Crystal & Theory & Remark & Hole barrier from the first layer into the second [eV] \\
\hline
KSb$_{0.5}$Ta$_{0.5}$O$_3$–KNb$_{0.75}$Ta$_{0.25}$O$_3$ heterointerface (substrate: La$_{0.5}$Y$_{0.5}$ScO$_3$(001)) & an ML model of a dielectric-dependent hybrid + SOC & this method failed a lab check & -0.5 \\
Y0.5Bi0.5InO3/Ba0.5Pb0.5TiO3 on BiAl0.5Y0.5O3(001) & an ML model of a dielectric-dependent hybrid + SOC & this method failed a lab check & 0.0 \\
β-Ga$_2$O$_3$–β-Ga$_{1.75}$Al$_{0.25}$O$_3$ heterointerface (substrate: β-Al$_{0.25}$In$_{0.5}$Ga$_{1.25}$O$_3$(010)) & an ML model of a dielectric-dependent hybrid + SOC & this method failed a lab check & 0.0 \\
Sr$_{0.5}$Ba$_{0.5}$TiO$_3$–Ba$_{0.5}$Sr$_{0.5}$Sn$_{0.25}$Ti$_{0.75}$O$_3$ heterointerface (substrate: BaTiO$_3$(001)) & an ML model of a dielectric-dependent hybrid + SOC & this method failed a lab check & 0.3 \\